Values estimated by a neural network for real and hypothetical materials (not first-principles results).

With ML-r2SCAN, we obtain for crystalline Tc3Ta on top of a-ZrO2 (remark: a learned potential made the glass; this method failed a lab check) an effective work function (EWF) of 4.04 eV.
With ML-r2SCAN, we obtain for crystalline OsRu on top of a-Al2O3, with 7 O/nm² at the interface (remark: a learned potential made the glass; this method failed a lab check) an effective work function (EWF) of 6.15 eV.
With ML-r2SCAN, we obtain for crystalline Pt3Ir on top of a-HfO2, with 7 O/nm² at the interface (remark: a learned potential made the glass; this method failed a lab check) an effective work function (EWF) of 6.32 eV.
Calculations on crystalline Os3Zr on amorphous Al2O3 with ML-r2SCAN (remark: a learned potential made the glass; this method failed a lab check) yield an effective work function (EWF) of 4.30 eV.
With ML-r2SCAN, we obtain for Hf3Zr on amorphous HfSiO4 (remark: a learned potential made the glass; this method failed a lab check) an effective work function (EWF) of 3.91 eV.
Calculations on Sr3Mn on top of a-HfSiO4 with ML-r2SCAN (remark: a learned potential made the glass; this method failed a lab check) yield an effective work function (EWF) of 3.65 eV.
Calculations on Hf3Pd on amorphous Al2O3 with ML-r2SCAN (remark: a learned potential made the glass; this method failed a lab check) yield an effective work function (EWF) of 3.72 eV.
With ML-r2SCAN, we obtain for Ag3Zn on top of a-HfSiO4, with 2 O/nm² at the interface (remark: a learned potential made the glass; this method failed a lab check) an effective work function (EWF) of 4.89 eV.
With ML-r2SCAN, we obtain for AgAu on top of a-Al2O3 (remark: a learned potential made the glass; this method failed a lab check) an effective work function (EWF) of 4.45 eV.
Calculations on Cu3Ru on top of a-ZrO2, with 7 O/nm² at the interface with ML-r2SCAN (remark: a learned potential made the glass; this method failed a lab check) yield an effective work function (EWF) of 5.31 eV.
With ML-r2SCAN, we obtain for V3Fe on top of a-ZrO2 (remark: a learned potential made the glass; this method failed a lab check) an effective work function (EWF) of 3.97 eV.
With ML-r2SCAN, we obtain for crystalline MoScN2 on top of a-Al2O3, with 2 O/nm² at the interface (remark: a learned potential made the glass; this method failed a lab check) an effective work function (EWF) of 4.80 eV.
Calculations on Ti3Cu on amorphous Al2O3 with ML-r2SCAN (remark: a learned potential made the glass; this method failed a lab check) yield an effective work function (EWF) of 3.76 eV.
Calculations on Ta3Zn on top of a-HfO2 with ML-r2SCAN (remark: a learned potential made the glass; this method failed a lab check) yield an effective work function (EWF) of 3.77 eV.
With ML-r2SCAN, we obtain for CoPd on top of a-HfO2, with 4.5 O/nm² at the interface (remark: a learned potential made the glass; this method failed a lab check) an effective work function (EWF) of 5.44 eV.
With ML-r2SCAN, we obtain for Pb3Ta on top of a-ZrO2 (remark: a learned potential made the glass; this method failed a lab check) an effective work function (EWF) of 4.16 eV.
With ML-r2SCAN, we obtain for Sc3Sr on top of a-ZrO2, with 7 O/nm² at the interface (remark: a learned potential made the glass; this method failed a lab check) an effective work function (EWF) of 3.48 eV.
With ML-r2SCAN, we obtain for largely disordered Tl3Ta on top of a-HfSiO4, with 7 O/nm² at the interface (remark: a learned potential made the glass; this method failed a lab check) an effective work function (EWF) of 4.76 eV.
With ML-r2SCAN, we obtain for Ba3Pt on top of a-SiO2 (remark: a learned potential made the glass; this method failed a lab check) an effective work function (EWF) of 2.79 eV.
Calculations on crystalline Ti3HfN4 on top of a-HfO2, with 2 O/nm² at the interface with ML-r2SCAN (remark: a learned potential made the glass; this method failed a lab check) yield an effective work function (EWF) of 4.15 eV.
Calculations on largely disordered LaRu on top of a-Al2O3, with 4.5 O/nm² at the interface with ML-r2SCAN (remark: a learned potential made the glass; this method failed a lab check) yield an effective work function (EWF) of 3.06 eV.
Calculations on W3Lu on top of a-ZrO2, with 7 O/nm² at the interface with ML-r2SCAN (remark: a learned potential made the glass; this method failed a lab check) yield an effective work function (EWF) of 3.66 eV.
With ML-r2SCAN, we obtain for Mn3Ba on top of a-HfSiO4 (remark: a learned potential made the glass; this method failed a lab check) an effective work function (EWF) of 3.62 eV.
With ML-r2SCAN, we obtain for La3Zr on top of a-HfO2 (remark: a learned potential made the glass; this method failed a lab check) an effective work function (EWF) of 3.30 eV.